A fitted model's guesses for materials that may not exist (not first-principles results):

Crystal & Symmetry & Method & Remark & Result \\
\hline
glassy Ge$_{39}$As$_{22}$Se$_{32}$S$_{7}$ & - & ML-r2SCAN+D3 & a learned potential made the glass & formation energy -0.1 eV/atom \\
Au2 Ni1 & I4/mmm, tetragonal & ML-r2SCAN & - & bulk modulus 163 GPa \\